{"compound": "CaMgBi2Pt6", "space_group": "R3, #146", "method": "ML-rev-vdW-DF2", "E_f [eV atom⁻¹]": -0.45}
{"compound": "AuCu3", "space_group": "P63/mmc", "system": "(10-10) surface", "method": "ML-r2SCAN", "r²SCAN ΔE_ads(F) [eV]": -0.37}
{"compound": "NiAl(110) on an YOF(0001) (rhombohedral oxyfluoride type) substrate", "method": "ML-r²SCAN+rVV10 with HSE06 band edges", "Schottky barrier height for electrons [eV]": 2.77}
{"compound": "largely disordered Ir3Lu on amorphous HfO2", "method": "ML-r2SCAN", "remark": "a learned potential made the glass", "work of separation with slabs frozen at the interface geometry [J m⁻²]": 3.80}